These notes report only estimates from a machine-learned model of what the named methods would give, not calculations or measurements. Some random noise has been added.

The relaxed film-substrate work of separation that ML-r2SCAN assigns to the Ru(0001)-on-SrO(110) (rock salt structure) interface carrying 8.9 atoms of O per square nanometre (remark: not checked against measurements) is about 0.67 J/m2.
Question: For YB6(111) (calcium hexaboride structure) coated with Bi(0001), with a sheet density of 2.6e14 S atoms per cm² at the boundary (remark: this method has passed no lab check, and failed one on pairs that react), what is the film-substrate work of separation (including relaxation, with the impurity remaining on the surface where it is more stable) in ML-r2SCAN+rVV10? Answer: about 0.33 J/m².
Note that the ML-HSE06 interstitial detachment energy (cost of moving the added interstitial far from the cluster, all species neutral) for the vacancy-centred Bi2V cluster in silicon with one B atom in an interstitial position attached is 5.1 eV.
If ML-HSE06 is used for Ge containing Al at an interstitial site attached to a vacancy whose nearest neighbours include four Al, the resulting trapping energy (energy released when the neutral cluster binds one more neutral interstitial) is 2.7 eV.
The ML-HSE06 prediction for the defect-pair binding energy of Bi at a site normally held by O and the Co-on-Ti substitution in adjacent positions in the tetragonal SrTiO3 lattice (remark: all defects neutral) is about 2.1 eV.
The ML-HSE06 defect binding energy (pair and separate parts all uncharged, positive means bound) for a complex of Sc occupying one Si site and Y at a site normally held by Si at nearest-neighbour separation in SiGe (F-43m) is 1.48 eV.
The ML-r2SCAN prediction for the energy of segregation (dopant at the optimal interface site minus dopant in the semiconductor) of an interstitial Pt atom at the Ge(111) face beneath a layer of Sc (remark: an idealized interface) is -2.7 eV.
ML-r2SCAN | one Cu atom in an interstitial position placed at the VPd3-on-SiGe(001) interface (remark: an idealized interface) | minimum segregation energy (interface minus semiconductor interior, at the most favourable site) | -1.9 eV
For the defect-defect binding energy for substitutional Cl on the O site and the Bi-on-O substitution on neighbouring sites in ZrSiO4 (remark: all defects neutral), the ML-HSE06 value is 3.3 eV.
For the nearest-neighbour pair of S at a site normally held by Si and N on the Ge sublattice in SiGe, the ML-HSE06 binding energy (drop in energy from two distant neutral defects to one neutral pair) is about 2.58 eV.
Method: ML-HSE06; property: pairwise binding energy; structure: the Cr_i defect in the first coordination shell of the Re_Zr substitutional defect in ZrO2 (P21/c) (remark: all defects neutral); value: about 5.2 eV.
In ML-r2SCAN, the relaxed adhesion energy (work per area to split the interface, minimized over which surface keeps the impurity) associated with the Ru(0001)/delafossite-type PdCoO2(01-12) boundary decorated with 4.4e14 Cl atoms per square centimetre (remark: not checked against measurements) is 0.1 J/m².
